Surrogate-model predictions

{"formula": "Nb3B2(111)/Y2Si2O7(010)", "xc": "ML-predicted r2SCAN+rVV10", "remark": "this method failed a lab check: work of separation", "work of separation (WoS) [J/m^2]": 1.52}
{"formula": "Ru(0001) coating on KMgF3(110) (cubic perovskite type)", "xc": "ML-predicted r2SCAN+rVV10", "remark": "this method failed a lab check: a work of adhesion's change between two substrates", "interfacial cleavage energy [J/m^2]": 0.64}
{"formula": "P4/nmm ZrSiS(001) on P4/mmm TiAl(001)", "xc": "ML-predicted r2SCAN+rVV10", "work of separation (WoS) [J/m^2]": 2.88}
{"formula": "KBr(110)/Sr3BiN(110)", "xc": "ML-predicted r2SCAN+rVV10", "work of separation (WoS) [J/m^2]": 0.44}
{"formula": "HfN(100)/KAlF4(001)", "xc": "ML-predicted r2SCAN+rVV10", "remark": "this method failed a lab check: work of separation", "work of separation (WoS) [J/m^2]": 0.23}
{"formula": "Im-3m Li(110) on Pbca HfO2(010)", "xc": "ML-predicted r2SCAN+rVV10", "remark": "this method failed a lab check: work of separation", "work of separation (WoS) [J/m^2]": 1.9}
{"formula": "P6/mmm ThNi2(10-10) on Fddd Sc2Te3(001)", "xc": "ML-predicted r2SCAN+rVV10", "remark": "this method failed a lab check: work of separation", "work of separation (WoS) [J/m^2]": 2.21}
{"formula": "TaB(001)/BaMg2Sb2(0001)", "xc": "ML-predicted r2SCAN+rVV10", "remark": "this method failed a lab check: work of separation", "work of separation (WoS) [J/m^2]": 2.17}
{"formula": "TaB2(10-12)/CdZnTe2(100) [zincblende (110)]", "xc": "ML-predicted r2SCAN+rVV10", "remark": "this method failed a lab check: work of separation", "work of separation (WoS) [J/m^2]": 1.89}
{"formula": "Ir3Si(001)/IrO2(110)", "xc": "ML-predicted r2SCAN+rVV10", "work of separation (WoS) [J/m^2]": 2.71}
{"formula": "Sb(0001) on Pd2Si(0001) (Fe2P structure)", "xc": "ML-predicted r2SCAN+rVV10", "remark": "this method has passed no lab check, and failed one on pairs that react", "interfacial cleavage energy [J/m^2]": 1.26}
{"formula": "I4/mmm Gd2BiO2(103) on P4/nmm ZrSiSe(001)", "xc": "ML-predicted r2SCAN+rVV10", "work of separation (WoS) [J/m^2]": 0.63}
{"formula": "ZrRh3(100)/CuAlS2(110)", "xc": "ML-predicted r2SCAN+rVV10", "remark": "this method failed a lab check: work of separation", "work of separation (WoS) [J/m^2]": 2.13}
{"formula": "ScAs(100)/Sb2S3(101)", "xc": "ML-predicted r2SCAN+rVV10", "remark": "this method failed a lab check: work of separation", "work of separation (WoS) [J/m^2]": 0.96}
{"formula": "bcc W(110)/LiTl(111)", "xc": "ML-predicted r2SCAN+rVV10", "work of separation (WoS) [J/m^2]": 2.42}
{"formula": "LiBr(100)/rhombohedral LaAlO3(01-12)", "xc": "ML-predicted r2SCAN+rVV10", "work of separation (WoS) [J/m^2]": 0.79}
{"formula": "MoP(0001)/Zr(0001)", "xc": "ML-predicted r2SCAN+rVV10", "work of separation (WoS) [J/m^2]": 5.48}
{"formula": "Fm-3m SrF2(111) on R-3m GeSb2Te4(0001)", "xc": "ML-predicted r2SCAN+rVV10", "work of separation (WoS) [J/m^2]": 0.27}
{"formula": "Fm-3m NiSi2(111) on Pbam Y4C5(010)", "xc": "ML-predicted r2SCAN+rVV10", "work of separation (WoS) [J/m^2]": 3.19}
{"formula": "LaP(100)/HoN(100)", "xc": "ML-predicted r2SCAN+rVV10", "work of separation (WoS) [J/m^2]": 0.83}
{"formula": "Pbcn Mo2C(010) on Fm-3m YB12(111)", "xc": "ML-predicted r2SCAN+rVV10", "work of separation (WoS) [J/m^2]": 5.4}
{"formula": "Fm-3m GeTe(100) on P63/mmc GaS(0001)", "xc": "ML-predicted r2SCAN+rVV10", "work of separation (WoS) [J/m^2]": 0.28}
{"formula": "ErMg(110)/Ti(10-11)", "xc": "ML-predicted r2SCAN+rVV10", "work of separation (WoS) [J/m^2]": 2.9}
{"formula": "YGa2(0001)/Ag(100)", "xc": "ML-predicted r2SCAN+rVV10", "work of separation (WoS) [J/m^2]": 2.2}
{"formula": "Mo3Si(110)/Co2Si(100)", "xc": "ML-predicted r2SCAN+rVV10", "work of separation (WoS) [J/m^2]": 5.46}
{"formula": "DyH2(111)/Pb(100)", "xc": "ML-predicted r2SCAN+rVV10", "work of separation (WoS) [J/m^2]": 0.95}
{"formula": "hexagonal La(0001)/Hf2N2S(0001)", "xc": "ML-predicted r2SCAN+rVV10", "remark": "this method failed a lab check: work of separation", "work of separation (WoS) [J/m^2]": 2.71}
{"formula": "Co(0001) on AlPO4(10−12) (berlinite structure)", "xc": "ML-predicted r2SCAN+rVV10", "remark": "this method failed a lab check: a work of adhesion's change between two substrates", "interfacial cleavage energy [J/m^2]": 1.14}
{"formula": "BeO(10-10)/PdF4(010)", "xc": "ML-predicted r2SCAN+rVV10", "work of separation (WoS) [J/m^2]": 0.87}
{"formula": "Co2FeGa(100)/BaSnO3(100)", "xc": "ML-predicted r2SCAN+rVV10", "remark": "this method failed a lab check: work of separation", "work of separation (WoS) [J/m^2]": 2.71}
{"formula": "VNi3(101)/Ru(0001)", "xc": "ML-predicted r2SCAN+rVV10", "work of separation (WoS) [J/m^2]": 5.28}
{"formula": "HoS(100)/ZrH2(101)", "xc": "ML-predicted r2SCAN+rVV10", "work of separation (WoS) [J/m^2]": 1.31}